Note: every value here is a machine-learned estimate of the named method's result; none was calculated or measured. Some random noise has been added.

In this work, the work of separation (relaxed, with the impurity staying on whichever surface gives the lower energy) for the interface between W(110) and La<sub>2</sub>SiO<sub>5</sub>(-101) containing 12.4 atoms/nm² of boron (remark: this method failed a lab check: a work of adhesion's change between two substrates) at the estimated r2SCAN+rVV10 level is about 1.95 J/m^2.
As for HfGeO<sub>4</sub>(001) coated with Au(001), with 1.4e15 atoms/cm² of silicon at the boundary (remark: not checked against measurements), the work of adhesion (energy per area to part the interface into relaxed surfaces, leaving the impurity where the energy is lower) with estimated r²SCAN comes out at 0.92 J/m^2.
Method: estimated r2SCAN+rVV10; property: separation energy per unit area (after relaxation, impurity kept on the side that minimizes the energy); structure: Cu(001) deposited over chlorine at 7.7 atoms per nm² on N-ended tungsten carbide-type TaN(0001) (remark: this method has passed no lab check, and failed one on pairs that react); value: about 0.6 J/m^2.
The estimated r2SCAN+rVV10 work of separation after relaxation for Nb(110) in contact with TiO2-ended BaTiO<sub>3</sub>(001) across an interface containing hydrogen at a dose of 1.3e15 cm^-2 (remark: this method failed a lab check: a work of adhesion's change between two substrates) is 2.0 J/m^2.
The estimated r²SCAN prediction for the work of separation of a layer of Re(0001) on a substrate of MgWO<sub>4</sub>(-111) with 4.5e14 atoms/cm² of sulfur sandwiched between them (remark: not checked against measurements) is 0.0 J/m^2.
Entry for Cd(0001) on polar orthorhombic hafnia-type HfO<sub>2</sub>(110) with an amount of fluorine equivalent to 0.45 ML where the two meet (remark: this method failed a lab check: a work of adhesion's change between two substrates): estimated r2SCAN+rVV10 relaxed separation work (lower of the values for leaving the impurity on the film or on the substrate) = 2.1 J/m^2.
Modelling the Ga(010)/TaB(111) stack with carbon at a dose of 5.5e14 cm^-2 between the layers (remark: this method has passed no lab check, and failed one on pairs that react) with estimated r2SCAN+rVV10, one finds that the relaxed film-substrate work of separation is 1.9 J/m^2.
